The numbers that follow are not calculations or measurements: all are machine-learned estimates of what the specified method would give. Some random noise has been added.

The ML-estimated r2SCAN meta-GGA prediction for the work of separation of the interface between Nb(110) and YB-terminated YB2(11-21) containing 6.3 carbon atoms per square nanometre (remark: not checked against measurements) is 3.3 J/m^2.
Note that the ML-estimated r2SCAN meta-GGA relaxed separation energy per unit area for an interface holding 7.2 atoms of boron per square nanometre between Ru(0001) and MgO(110) (remark: not checked against measurements) is 2.99 J/m^2.
[ML-estimated r2SCAN+rVV10] The impurity-modified work of separation for ZnTiO3(0001) coated with Cu(111), with 1.5 atoms/nm² of fluorine at the boundary (remark: this method failed a lab check: a work of adhesion's change between two substrates) is about 1.3 J/m^2.
Q: What is the ML-estimated r2SCAN+rVV10 interfacial work of separation for an overlayer of In(101) on tetragonal zirconia-type HfO2(001) with hydrogen impurities at 8.6e14 cm⁻² at the buried interface (remark: this method failed a lab check: a work of adhesion's change between two substrates)? A: 0.26 J/m^2.
The entry for the Al3Sc(111)/Al-terminated Ta2AlC(0001) interface with titanium at an areal density of 6.6 nm^-2 (remark: this method has passed no lab check, and failed one on pairs that react) records the ML-estimated r2SCAN+rVV10 relaxed adhesion energy (work per area to split the interface, minimized over which surface keeps the impurity) as 3.40 J/m^2.
For the Cu(111)/ZnTiO3(0001) interface after the addition of 10.5 atoms/nm² of oxygen (remark: not checked against measurements), the relaxed work of separation (cost per unit area of detaching the film, with the impurity on the more favourable face) at the ML-estimated r2SCAN meta-GGA level of theory is 0.3 J/m^2.
System: the Ag(111)/LiAlO2(100) junction incorporating an amount of hydrogen equivalent to 0.44 ML (remark: not checked against measurements); functional: ML-estimated r2SCAN meta-GGA; relaxed work of adhesion: 0.04 J/m^2.
For the CuAu(101)-on-rock salt-type TaN(110) interface carrying an amount of nitrogen equivalent to 0.92 ML (remark: this method has passed no lab check, and failed one on pairs that react), we find the ML-estimated r2SCAN+rVV10 relaxed film-substrate work of separation to be 0.71 J/m^2.
For the TiN(001)/PtSi(111) interface after the addition of 1/3 ML of sulfur (remark: not checked against measurements), the interfacial work of separation (both surfaces relaxed, impurity retained by the one that binds it more strongly) expected from ML-estimated r2SCAN meta-GGA is 0.78 J/m^2.
Note on CoSi2(111) covered first with magnesium at 2/3 monolayer coverage and then with Ag(111) (remark: this method has passed no lab check, and failed one on pairs that react): interfacial work of separation with ML-estimated r2SCAN+rVV10 is 2.7 J/m^2.
In the case of PdSi(011) coated with Re(0001), with chlorine impurities at 5.7e14 cm⁻² at the boundary (remark: this method has passed no lab check, and failed one on pairs that react), the relaxed adhesion energy (work per area to split the interface, minimized over which surface keeps the impurity) from ML-estimated r2SCAN+rVV10 is 1.2 J/m^2.
The table lists the ML-estimated r2SCAN+rVV10 work of separation for Zn(0001)/Ta2C(01-12) with hydrogen at 1/4 monolayer coverage between film and substrate (remark: this method has passed no lab check, and failed one on pairs that react) as 2.4 J/m^2.
For the relaxed separation work of a film of Ru(0001) on SrF2(110) with 0.20 ML of magnesium at the interface (remark: not checked against measurements), ML-estimated r2SCAN meta-GGA yields 1.35 J/m^2.
For a system consisting of Pb(001) on YF3(001) with 1.50 ML of manganese where the two meet (remark: this method failed a lab check: a work of adhesion's change between two substrates), the ML-estimated r2SCAN+rVV10 relaxed separation energy per unit area is 0.2 J/m^2.
Turning to a layer of Bi(0001) on a substrate of LaB6(111) with fluorine at an areal density of 6.7 nm^-2 sandwiched between them (remark: not checked against measurements), the ML-estimated r2SCAN meta-GGA relaxed separation work amounts to 0.3 J/m^2.
If ML-estimated r2SCAN meta-GGA is used for a layer of Sb(0001) on a substrate of PdCoO2(01-12) with 5.8 atoms/nm² of chlorine sandwiched between them (remark: not checked against measurements), the resulting relaxed work of separation is 0.5 J/m^2.
For Al(111) deposited over 9.9 atoms of boron per square nanometre on SrF2(110) (remark: not checked against measurements), ML-estimated r2SCAN meta-GGA gives the relaxed work of separation as about 0.26 J/m^2.
